Estimates, from a fitted model

ML-estimated band gap [eV]:
RbGaTe$_{2}$ 1.70
Rb$_{2}$GeIBr$_{5}$ 1.94
Nd$_{3.6}$Yb$_{0.4}$S$_{3}$O$_{4}$ 2.41
sodium lanthanum oxide (NaLaO$_{2}$) 5.24
Ba$_{2}$InAsO$_{6}$ 3.04
MnAs$_{2}$WO$_{7}$ 2.52
SrAg0.95Cu0.05As 0.63
AgCd$_{2}$GaO$_{4}$ 1.82
RbFeSe1.9S0.1 0.92
Se$_{2}$Br 1.88
Sm(SbO2)2 2.91
Zn$_{2}$Er$_{2}$SiO$_{7}$ 5.09
Cs$_{3}$Nb$_{9}$(SO$_{8}$)$_{4}$ 3.35
CrCuGeSe$_{4}$ 0.79
Ga(VO$_{3}$)$_{3}$ 2.44
Li$_{4.03}$Mn$_{0.97}$TeO$_{6}$ 3.00
CsYbSe (Cmcm) 1.26
RuAs$_{4}$ 0.31
Sr$_{2}$LaSbO$_{6}$ 4.04
Li$_{2}$Sn$_{9}$PdSe$_{2}$S$_{10}$ 1.15
Fe$_{4}$Gd$_{3}$LaO$_{12}$ 2.15
TaNa0.9Li0.1S3 (Pnma) 1.36
Ba3Er2(PSe4)4 2.17
Zn$_{0.73}$Hg$_{0.27}$Se (#33) 1.51